Estimated by a model fitted to DFT

When interstitial Cr (Cr_i) diffusion in trigonal GeO2 (germania) (P3121, no. 152) (α-quartz, q = +1) is calculated with estimated r2SCAN, the migration barrier is 0.24 eV.